These calculated values have been blurred a little, so none is exact

HfZrO4 [Pc], N on O's site next to Sr on Hf's site, an ordered alloy; approximate HSE06 (remark: the host may rearrange around N_O–Sr_Hf(+6); N_O–Sr_Hf(+6) may not be converged; the host may rearrange around N_O–Sr_Hf(+3)); transition level below conduction band (+6/+3) 5.57 eV